# Estimates from a network trained on simulations for materials that may not exist (not first-principles results)

ML-r2SCAN meta-GGA run on amorphous Co64Mo26Ga7C3 (remark: a learned potential made the glass) finished: ρ = 9.27 g/cm^3
ML-r2SCAN meta-GGA run on Ba3Sr3Mo2N8 (C2/m) finished: shear modulus = 29.5 GPa
ML-r2SCAN meta-GGA run on amorphous SiO₂/HfO₂ with a mixed-oxide dipole layer (75% Ca, 25% Yb) (remark: a learned potential made the glass; this method failed a lab check; the HfO2 is largely crystalline) finished: ΔVth = -0.741 V
ML-r2SCAN meta-GGA run on Co₃HfGe₂ (C2/m), (11-3)-oriented surface finished: DFT-r2SCAN adsorption energy of atomic hydrogen = -0.94 eV
ML-r²SCAN+rVV10 with HSE06 band edges run on PtSi(101) (Pnma)/ZnAs(100) (Pbca) (remark: this method failed a lab check) finished: Schottky barrier height for electrons = 0.88 eV
ML-r2SCAN meta-GGA run on Ca electrode on amorphous Al₂O₃ (remark: a learned potential made the glass; this method failed a lab check) finished: Φm,eff = 3.26 eV
ML-r²SCAN+rVV10 run on CaGe(PO4)2 (C2/c) finished: K0 = 93 GPa
ML-r²SCAN+U run on ZnAg(PO4)2 (P21/c), at 300 K finished: lattice thermal conductivity κl in the absence of isotopic disorder = 2.88 W m⁻¹ K⁻¹